Estimates, from a fitted model

# ML-estimated thermal conductivity [W/mK]; ML-estimated volume modulus [GPa]; ML-estimated formation enthalpy [eV/atom]; ML-estimated Debye temperature [kelvin]; ML-estimated temperature of fusion [K]
Rb₃Bi₂Br₆Cl₃ is 0.267 14.8 -1.40 137 808
LiY₀.₉₉Er₀.₀₁F₄ is 5.6 81 -4.06 429 1102
Sc0.33Dy1.67Si2O7 is 3.39 162 -3.57 520 2041
Cu₃NbS₃.₆₉Se₀.₃₁ is 3.16 44.2 -0.70 289 1392
K₂NiS₂ [Ibam] is 2.02 26.0 -1.02 235 1130
ZrPS₃ is 3.16 29.2 -1.19 258 1246
Ta₁₂TiNi₃Te₂₅ is 1.39 52 -0.51 173 1400
Gd₂ZnS₄ is 1.82 68 -1.94 270 1718